Estimates from a network trained on simulations for known or invented materials (not calculations).

With ML-r²SCAN+rVV10, we obtain for Ca2Er4Sb3N2 [I4/mmm] a states at Fermi level with spin-orbit coupling of 0.216 per eV per atom.